Estimates, from a fitted model

For each compound: ML-estimated thermal conductivity [W/m·K]; ML-estimated formation enthalpy [eV per atom]; ML-estimated Young modulus [GPa]; ML-estimated mean atomic volume [Å³]; ML-estimated coefficient of linear thermal expansion [10⁻⁶/K]
CaKF3 4.44 -3.74 70 16.75 21.5
Sr0.75Ca0.25F2 3.63 -4.22 90 15.43 19.9
Co2TlO2 6.7 -0.92 77 14.24 17.4
Zr0.91Ti0.09CoSb 12.2 -0.77 200 18.48 8.5
HfAsRh 4.80 -1.07 210 16.14 9.2
Fe2VBi 7.5 0.04 120 15.31 12.9
PdYO 20.4 -2.24 140 15.45 12.0
Zn0.39Be0.61Se 9.7 -0.90 100 19.04 8.3
Ge0.43Pb0.57S 0.69 -0.46 45 24.0 13.2
K4Si2Au7 15.9 -0.33 41 25.2 26.8
GaAlK3P3 1.93 -0.66 35 26.5 23.7
ZrSrB2S6 1.63 -1.31 55 20.4 12.4
DyMoO4Br 2.70 -2.59 69 17.54 11.7
EuSr3Cl8 1.06 -2.84 41 27.6 22.6
BiCdCs [#216] 0.96 -0.37 25 40.8 25.4
Co3AlSi 14.9 -0.47 250 11.44 11.2
Re3S7I7 1.80 -0.25 28 29.4 21.1
Ga2Ru5S 8.1 -0.22 210 14.01 10.3
NaLaIr2O6 2.93 -1.83 150 12.17 10.3
BrCa2N 3.72 -1.65 100 20.5 16.9
Er1.2Ba3.8Ge4 0.75 -0.72 54 31.7 15.7
Re3Be6P8 16.9 -0.46 280 12.74 7.2
Gd2Si2Al3P3O19 3.65 -3.24 180 11.20 5.8
NdRb3P2S8 0.72 -1.28 27 27.9 25.4